1. interface between crystalline ZrC and a-ZrO2: ML-r2SCAN (remark: a learned potential made the glass) unrelaxed work of separation 2.08 J/m²
2. interface between Cr3Co and a-ZrO2: ML-r2SCAN (remark: a learned potential made the glass) unrelaxed work of separation 3.04 J/m²
3. Sn3Hf on amorphous HfO2: ML-r2SCAN (remark: a learned potential made the glass) unrelaxed work of separation 1.06 J/m²
4. crystalline V3TiN4 on amorphous HfSiO4: ML-r2SCAN (remark: a learned potential made the glass) unrelaxed work of separation 0.93 J/m²
5. interface between Zr and a-HfSiO4, with 4.5 O/nm² at the interface: ML-r2SCAN (remark: a learned potential made the glass) unrelaxed work of separation 2.34 J/m²
6. Sr on amorphous HfSiO4 with 2 O/nm² between them: ML-r2SCAN (remark: a learned potential made the glass) unrelaxed work of separation 2.62 J/m²
7. interface between crystalline VWC2 and a-HfO2: ML-r2SCAN (remark: a learned potential made the glass) unrelaxed work of separation 1.37 J/m²
8. interface between crystalline TaZrN2 and a-HfO2: ML-r2SCAN (remark: a learned potential made the glass) unrelaxed work of separation 1.23 J/m²
9. interface between crystalline In3YN4 and a-Al2O3: ML-r2SCAN (remark: a learned potential made the glass) unrelaxed work of separation 1.81 J/m²
10. interface between SiZr and a-SiO2: ML-r2SCAN (remark: a learned potential made the glass) unrelaxed work of separation 1.23 J/m²
11. interface between SnHf and a-HfO2: ML-r2SCAN (remark: a learned potential made the glass) unrelaxed work of separation 1.80 J/m²
12. interface between V3Ni and a-SiO2: ML-r2SCAN (remark: a learned potential made the glass) unrelaxed work of separation 1.78 J/m²